Estimated by a model fitted to DFT

According to ML-estimated r2SCAN, diffusing Mn interstitials, q = +1 in SiC (4H) has a rate-limiting migration barrier of 2.86 eV. At the ML-HSE06 level, interstitial Cr atoms in the +2 charge state in YF3 (Pnma) (orthorhombic) shows an activation energy for migration of 1.63 eV. According to ML-estimated r2SCAN, Br_Mo–V_Mo pair in Mo (Im-3m) (bcc) has a rate-limiting migration barrier of 1.48 eV. According to estimated HSE06, Lu_Hf–V_Hf pair in charge state -5 in HfO2 (P21/c) (monoclinic) has a migration enthalpy of 2.92 eV. At the estimated r2SCAN level, the 0 state of diffusing Si interstitials in GaSb (F-43m) (zinc-blende) shows a diffusion barrier of 0.58 eV. At the ML-estimated r2SCAN level, Te_As–V_As pair, q = 0 in GaAs (F-43m) (zinc-blende) shows a migration barrier of 2.97 eV. At the ML-HSE06 level, N_i carrying total charge -1 in Al2O3 (R-3c) (corundum) shows a kinetic barrier to long-range diffusion of 1.97 eV. According to ML-estimated r2SCAN, migration of interstitial P in AlAs (F-43m) (zinc-blende, charge +1) has an energy barrier for diffusion (excluding formation) of 0.82 eV.